{"formula": "Ga7BiRh8O24", "sg": "P2/m", "case": "(111) surface", "xc": "an ML model of the study of adsorption in HSE06 (starting from r²SCAN's structures)", "energy of adsorption of NH3 from the Heyd–Scuseria–Ernzerhof (HSE06) functional [eV]": -1.98}
{"formula": "non-crystalline La–Mg–O (38.1 at.% La, 2.4 at.% Mg and 59.5 at.% O)", "xc": "ML-r²SCAN+rVV10", "remark": "a learned potential made the glass", "energy of formation ΔEf [eV/atom]": -3.60}
{"formula": "La3Te4/InAlAs2(001) Schottky junction", "xc": "ML-r²SCAN with HSE06 band edges", "remark": "this method failed a lab check", "n-type barrier height [eV]": 0.35}
{"formula": "Nb2MoIrN2", "sg": "Amm2", "case": "(0 1 3) surface plane", "xc": "ML-DFT-PBEsol", "surface formation energy [J/m2]": 2.67}
{"formula": "Sr2PtSn6", "sg": "Amm2", "xc": "ML-DFT-r2SCAN", "compression modulus [GPa]": 48.6}
{"formula": "Fe2Ni3Rh3", "sg": "Im-3m", "case": "(1 1 0) surface plane", "xc": "ML-DFT-r2SCAN", "surface formation energy [J/m2]": 2.36}
{"formula": "interface of PbHf0.5Sn0.5O3 with AgNbO3 (substrate: Ca0.5Pb0.5HfO3(001))", "xc": "an ML model of a dielectric-dependent hybrid + spin-orbit coupling", "remark": "this method failed a lab check", "conduction band lineup (AgNbO3 measured from PbHf0.5Sn0.5O3) [eV]": -1.09}
{"formula": "Y2Zn2Te", "sg": "R-3m", "xc": "ML-DFT-r2SCAN", "intraband plasma frequency [eV]": 3.13}